Surrogate-model predictions

ML-estimated HSE06 run on 4H-carborundum, complex of a vanadium atom occupying a Si lattice site and a Co interstitial defect (remark: shallow levels aren't counted) finished: transition level below conduction band (0/-1) = 0.29 eV
ML-estimated HSE06 run on α-Al2O3, 1NN complex of the Sn-on-Al substitution with a single Ga atom replacing Al finished: binding energy (positive if they attract) (between neutral defects) = 0.03 eV